The numbers that follow are not calculations or measurements: all are machine-learned estimates of what the specified method would give. Some random noise has been added.

The estimated r2SCAN+rVV10 result for the relaxed separation work of Ir(001) on VN(110) with N at 0.45 monolayer coverage between them (remark: this method has passed no lab check, and failed one on pairs that react) is 2.64 J/m^2.
If estimated r2SCAN+rVV10 is used for NiAl(110) in contact with rock salt-structured TaN(110) across an interface containing an amount of Mg equivalent to 1/3 ML (remark: this method has passed no lab check, and failed one on pairs that react), the resulting relaxed work of separation is 2.23 J/m^2.
For Ag(111)/Nb2O5(111) with H impurities at 6.9e14 cm⁻² between film and substrate (remark: not checked against measurements), estimated r²SCAN gives the relaxed separation work (lower of the values for leaving the impurity on the film or on the substrate) as 0.38 J/m^2.
The predicted work of separation for the Au(111)/HfN(110) interface after the addition of 9.7e14 B atoms per square centimetre (remark: this method has passed no lab check, and failed one on pairs that react), using estimated r2SCAN+rVV10, is about 2.57 J/m^2.
The separation energy per unit area (after relaxation, impurity kept on the side that minimizes the energy) for the Ru(0001)/α-cristobalite-structured SiO2(101) interface with 11.0 C atoms per square nanometre (remark: not checked against measurements), according to estimated r²SCAN, is 0.07 J/m^2.
Result for the Pt(111)-on-Li2SiO3(100) interface carrying 0.67 ML of S (remark: this method failed a lab check: a work of adhesion's change between two substrates), estimated r2SCAN+rVV10 level, relaxed separation work: 0.4 J/m^2.
The estimated r2SCAN+rVV10 data give the relaxed separation work (lower of the values for leaving the impurity on the film or on the substrate) for a film of Pt3Sn(111) on O-terminated PdCoO2(0001) with C impurities at 3.4e14 cm⁻² at the interface (remark: this method has passed no lab check, and failed one on pairs that react) as 2.1 J/m^2.
Note that the estimated r2SCAN+rVV10 relaxed work of separation for the Ag(111)/Ti-terminated Ti5Si3(0001) interface with 6.3 atoms of F per square nanometre (remark: this method has passed no lab check, and failed one on pairs that react) is 1.00 J/m^2.
With exchange and correlation described by estimated r²SCAN, the relaxed work of separation for a film of Ta(110) on AlN(11-20) with 0.23 ML of C at the interface (remark: not checked against measurements) is about 1.9 J/m^2.
The predicted relaxed separation work for the Bi(0001)/NiSi2(110) boundary decorated with H at 1.29 monolayer coverage (remark: not checked against measurements), using estimated r²SCAN, is about 0.3 J/m^2.
For Ga-terminated Ti2GaC(0001) covered first with Si at an areal density of 3.5 nm^-2 and then with Pt(111) (remark: not checked against measurements), estimated r²SCAN gives the relaxed work of separation (impurity left on the energetically preferred surface) as 2.77 J/m^2.
For the Ni(111)/ZnAl2O4(001) interface with 6.2e14 Ti atoms per square centimetre (remark: not checked against measurements), estimated r²SCAN gives the separation energy per unit area (after relaxation, impurity kept on the side that minimizes the energy) as about 1.94 J/m^2.
